Learned estimates of DFT results for known or invented materials (not calculations):

| compound | space group | method | m*h,∥c [m_e] |
|---|---|---|---|
| orthorhombic LiLa2FrO4 | #63 | ML-r2SCAN+rVV10 | 4 |
| orthorhombic Y5H8LiNO4 | #19 | ML-r2SCAN+rVV10 | 4 |
| monoclinic Pb15H10BeO6 | #13 | ML-r2SCAN+rVV10 | 0.8 |
| C2H18CoCl2O12S2 | P-1 | ML-r2SCAN+U+rVV10 | 7 |
| trigonal AgMnCO3F | #143 | ML-r2SCAN+U | 11 |
| orthorhombic InSb3S6 | #36 | ML-r2SCAN+rVV10 | 1.6 |
| Dy(BrO3)3 | P21/c | ML-r2SCAN+rVV10 | 5 |
| rhombohedral Cd2LaAsO6 | #146 | ML-r²SCAN | 5 |